formula; space group; functional; ħω_p (max) [eV]
intermetallic YNi₂Al; P6₃/mmc; ML-r²SCAN; 5.53
Ti₂MnFe₂Pd₂Rh₂; P4/mmm; ML-r²SCAN; 3.69
ordered CaAl₁.₅In₀.₅Zn₂; P4̄m2; ML-r²SCAN; 6.20
Sc2MnIn2NiRh6; Cm; ML-r²SCAN; 3.25
Li₃Rh₃S₈ (lithium rhodium sulfide); R3̄m; ML-r²SCAN; 2.03
Se₂NbPt; P4/mmm; ML-r²SCAN; 5.07
intermetallic TiAg₃Ga; Cmcm; ML-r²SCAN; 3.90
Ba₂GeAs; Cmcm; ML-r2SCAN+rVV10; 2.49
Cu₁₄Si₂GePd₁₆Ru₇; Cm; ML-r²SCAN; 3.64
CaRhSb; Pnma; ML-r²SCAN; 4.19
Ca₄Cr₂CuAg₄Sn₂; Pmmn; ML-r²SCAN; 3.38
intermetallic ScCd₇; Cmcm; ML-r²SCAN; 5.01
Tl2Ba2CuO6; Cmce; ML-r²SCAN; 1.34
intermetallic Mn₅NiIn₂; Pbam; ML-r²SCAN; 3.06
Ru₅B₂ (ruthenium boride); C2/c; ML-r²SCAN; 3.50
Y10V5As2P4; P-1; ML-r2SCAN+rVV10; 1.49
LaSb₄Al₈; I4/mmm; ML-r²SCAN; 5.13
La2Pt4In5; Fmmm; ML-r²SCAN; 4.15
SrPtZn₂Ge (strontium platinum zinc germanide); Imm2; ML-r²SCAN; 5.65
CoP (cobalt monophosphide); Pnma; ML-r²SCAN; 4.19
intermetallic Rh₃IrZn; C2/m; ML-r²SCAN; 4.52
Cu₄Ni₅Ge₂Pd; Pmc2₁; ML-r²SCAN; 5.03
intermetallic La₂RhAu₃Ga₄; P4̄m2; ML-r²SCAN; 4.78
Mg₄InNi₅Ge₃B₂; P3m1; ML-r²SCAN; 5.02
Ta2CoPtB4; Amm2; ML-r²SCAN; 3.55
MgPtZnAl; Amm2; ML-r²SCAN; 6.94
intermetallic Rh₆AuZn₅; P2/m; ML-r²SCAN; 5.54
Ag₂BiGeTe₄; I4̄2m; ML-r2SCAN+rVV10; 2.90
YNiIrGe₂ (yttrium nickel iridium germanide); P4/nmm; ML-r²SCAN; 4.66
La5Co; C2/m; ML-r²SCAN; 2.75
intermetallic TiTaZn₆; P4/mmm; ML-r²SCAN; 4.36
Sc₄Ga₃B₃C₂Se; Cmmm; ML-r²SCAN; 4.29